Estimates from a network trained on simulations for real and hypothetical materials (not simulated directly):

With ML-r2SCANh, we obtain for Ca6Si6Sb9As2P [No. 1] a total (electronic + ionic) dielectric constant of 20. With ML-r2SCAN, we obtain for GdMnFe2Al2 [No. 65] a shear elastic modulus of 66 GPa. Calculations on Mg4GeS6(010) surface [No. 9] with ML-r2SCAN yield an ionisation energy of 6.2 eV. Calculations on the (010) surface of K2SrZrO4 [Pnnm] with ML-r2SCAN+rVV10 yield a specific surface energy of 0.6 J m-2.